Machine-learning estimates, not calculations

With ML-r2SCAN+rVV10, we obtain for hexagonal Nb3Se4(11-20) deposited on orthorhombic BaH2(011) (remark: this method failed a lab check: work of separation) a work of interfacial separation of 0.81 J m-2.
Calculations on P63/mmc CrSb(10-10) on R-3m Bi3Se4(0001) with ML-r2SCAN+rVV10 yield a work of interfacial separation of 0.77 J m-2.
With ML-r2SCAN+rVV10, we obtain for P63/mmc Zn(10-10) on Pm-3m NbRh3(111) a work of interfacial separation of 4.08 J m-2.
With ML-r2SCAN+rVV10, we obtain for orthorhombic Mo2C(101) deposited on monoclinic TaSe3(10-1) a work of interfacial separation of 1.74 J m-2.